Output of a DFT surrogate for materials that may not exist (not simulated directly):

ML-r2SCAN, from the Fermi surface run on LiRuZr₂ (P2₁/m) finished: mean plasma energy ħω_p = 3.2 eV